A fitted model's guesses for materials that may not exist (not calculations)

[ML-r2SCAN+rVV10] ScSb3O6(011) [No. 4]: surface energy = 0.51 J/m²
[ML-r2SCAN+rVV10] Ra7Ti8O24(110) [No. 221]: surface energy = 1.09 J/m²